Estimates for ideal, clean interfaces

ML-predicted r2SCAN+rVV10 run on Fm-3m Ag(100) on R-3m Ca2AsI(10-14) (remark: this method failed a lab check: work of separation) finished: work of separation = 0.92 J/m²
ML-predicted r2SCAN+rVV10 run on P6/mmm YCu5(0001) on I4/mmm In(001) finished: work of separation = 2.27 J/m²
ML-predicted r2SCAN+rVV10 run on Pm-3m VRh3(100) on C2/m NbTe2(10-1) finished: work of separation = 2.14 J/m²
ML-predicted r2SCAN+rVV10 run on Imma BaAg2(112) on Pm-3m HoTl(110) finished: work of separation = 1.57 J/m²
ML-predicted r2SCAN+rVV10 run on Pm-3m NdZn(100) on P-62m Pd2Si(11-21) finished: work of separation = 2.76 J/m²
ML-predicted r2SCAN+rVV10 run on P-6m2 WC(10-11) on P6_3/mmc Ti(0001) finished: work of separation = 5.5 J/m²
ML-predicted r2SCAN+rVV10 run on R3m NiS(11-20) on Fm-3m NiSi2(110) finished: work of separation = 1.92 J/m²
ML-predicted r2SCAN+rVV10 run on I4_1md TaAs(101) on I4_1md TaP(103) finished: work of separation = 2.17 J/m²
ML-predicted r2SCAN+rVV10 run on Fm-3m BaS(100) on Fm-3m MgO(100) finished: work of separation = 0.46 J/m²
ML-predicted r2SCAN+rVV10 run on Pa-3 PdAs2(111) on R-3c Cr2O3(0001) (remark: this method failed a lab check: work of separation) finished: work of separation = 1.42 J/m²
ML-predicted r2SCAN+rVV10 run on C2/m TaSb2(10-1) on Pa-3 RuTe2(100) (remark: this method failed a lab check: work of separation) finished: work of separation = 1.02 J/m²
ML-predicted r2SCAN+rVV10 run on P6_3/mmc MnAs(10-10) on F-43m ZnSe(110) (remark: this method failed a lab check: work of separation) finished: work of separation = 0.42 J/m²
ML-predicted r2SCAN+rVV10 run on I-42m V3S(110) on Pm-3m Ti3InN(100) finished: work of separation = 3.33 J/m²
ML-predicted r2SCAN+rVV10 run on I4/mcm Ba3SiO5(110) on R-3 CaPtF6(01-12) finished: work of separation = 1.27 J/m²
ML-predicted r2SCAN+rVV10 run on P6_3/mmc Tc(0001) on C2/c SnNb2O6(100) (remark: this method failed a lab check: work of separation) finished: work of separation = 1.39 J/m²
ML-predicted r2SCAN+rVV10 run on I-43d Y2C3(100) on Pm-3m BaMoO3(100) finished: work of separation = 2.59 J/m²
ML-predicted r2SCAN+rVV10 run on Pm-3m PdCu3(110) on Pm-3m NbO(110) finished: work of separation = 2.56 J/m²
ML-predicted r2SCAN+rVV10 run on F-43m BP(110) on P2_1/c Pb2O3(100) finished: work of separation = 0.49 J/m²
ML-predicted r2SCAN+rVV10 run on Pmmn Cu3Al(021) on F-43m SiGe(110) (remark: this method failed a lab check: work of separation) finished: work of separation = 2.2 J/m²
ML-predicted r2SCAN+rVV10 run on Fm-3m PtIn2(111) on R-3 CaSnF6(11-20) (remark: this method failed a lab check: work of separation) finished: work of separation = 0.5 J/m²
ML-predicted r2SCAN+rVV10 run on Fddd TiSi2(111) on I4/mcm Ni2B(101) finished: work of separation = 4.15 J/m²
ML-predicted r2SCAN+rVV10 run on film of Zr(0001) on diamond-structured C(111) (remark: this method failed its lab check) finished: work of separation = 2.96 J/m²
ML-predicted r2SCAN+rVV10 run on Fm-3m TbAs(100) on Fm-3m YB12(100) finished: work of separation = 1.59 J/m²
ML-predicted r2SCAN+rVV10 run on P-31c Ti3O(10-10) on P2_13 PdGa(100) finished: work of separation = 3.33 J/m²